| compound | space group | theory | remark | theoretical minimum κL [W m-1 K-1] |
|---|---|---|---|---|
| Ba6AuZn5 | Immm, orthorhombic | ML-DFT-r2SCAN | probably metallic, and in good metals electrons carry most of the heat | 0.324 |
| BaLa5Ag6 | Cmmm, orthorhombic | ML-DFT-r2SCAN | probably metallic, and in good metals electrons carry most of the heat | 0.369 |
| Ra2TiO4 | I4/mmm, tetragonal | ML-DFT-r2SCAN | - | 0.84 |
| HfY2C3 | P-3m1, trigonal | ML-DFT-r2SCAN | probably metallic, and in good metals electrons carry most of the heat | 1.27 |
| AmNbO4 | P-1, triclinic | ML-DFT-r2SCAN | - | 1.04 |
| Mg17AuAl11 | Cm | ML-DFT-r2SCAN | probably metallic, and in good metals electrons carry most of the heat | 0.93 |
| Li2MgGeO4 | Pc | ML-DFT-r2SCAN | - | 1.60 |
| ScIn4 | I4/m, tetragonal | ML-DFT-r2SCAN | probably metallic, and in good metals electrons carry most of the heat | 0.434 |
| ZrMo4 | C2/m, monoclinic | ML-DFT-r2SCAN | probably metallic, and in good metals electrons carry most of the heat | 1.02 |
| BaFe2Sn | P6_3/mmc, hexagonal | ML-DFT-r2SCAN | probably metallic, and in good metals electrons carry most of the heat | 0.500 |
| SrRhAgSb2 | P4/nmm, tetragonal | ML-r²SCAN+rVV10 | probably metallic, and in good metals electrons carry most of the heat | 0.516 |
| MgCd2P2 | P-3m1, trigonal | ML-DFT-r2SCAN | - | 0.703 |
| Ir4GeSi3 | Pm, monoclinic | ML-DFT-r2SCAN | probably metallic, and in good metals electrons carry most of the heat | 0.95 |
| Ga6GeTe5 | C2/m | ML-DFT-r2SCAN | probably metallic, and in good metals electrons carry most of the heat | 0.494 |
| LaScAg2Sn2 | C2/m | ML-DFT-r2SCAN | probably metallic, and in good metals electrons carry most of the heat | 0.571 |
| Rb4Cu9Bi6As3O26 | P-3 | ML-DFT-r2SCAN | - | 0.694 |